Estimated by a model fitted to DFT

Calculations on the +3 state of I_O + V_O complex in SnO2 (P42/mnm) (rutile) with surrogate r2SCAN yield an energy barrier for diffusion (excluding formation) of 2.45 eV. Calculations on Br_C–V_C pair in the 0 charge state in C (diamond-cubic) with estimated HSE06 yield a long-range migration barrier of 8.59 eV. Calculations on Cr_int with charge +2 in LaAlO3 (R-3c) (rhombohedral) with ML-estimated r2SCAN yield a migration barrier of 1.54 eV. Calculations on I on interstitial sites [-1] in SiC (4H) with ML-estimated HSE06 yield an energy barrier for diffusion (excluding formation) of 1.37 eV. With estimated r2SCAN, we obtain for vacancy-mediated W diffusion in Ga2O3 (C2/m) (β-phase, on Ga's site, paired with a vacancy of Ga, charge 0) a rate-limiting migration barrier of 2.79 eV. Calculations on Zn-site Nb with an adjacent Zn vacancy [+1] in ZnO (wurtzite) with surrogate r2SCAN yield a long-range migration barrier of 1.78 eV. Calculations on interstitial Co atoms in charge state +3 in ZnS (F-43m) (zinc-blende) with ML-estimated r2SCAN yield a hopping barrier for long-range diffusion of 0.99 eV. With estimated r2SCAN, we obtain for P(i) in the +3 charge state in TiO2 (I41/amd) (anatase) an activation energy for migration of 1.83 eV. With ML-r2SCAN, we obtain for C migration by the interstitial mechanism in La2O3 (P-3m1) (hexagonal, charge 0) an energy barrier for diffusion (excluding formation) of 1.64 eV. Calculations on migration of the vanadium interstitial in ZrSiO4 (I41/amd) (zircon-type, 2+ charge state) with estimated hybrid DFT (HSE06) yield a migration barrier of 0.9 eV. With ML-predicted r2SCAN, we obtain for N on the As site paired with a As vacancy, q = +1 in AlAs (zinc-blende) a migration barrier of 2.63 eV. With ML-r2SCAN, we obtain for Bi in interstitial configuration carrying total charge -1 in ZnTe (F-43m) (zinc-blende) a long-range migration barrier of 0.98 eV.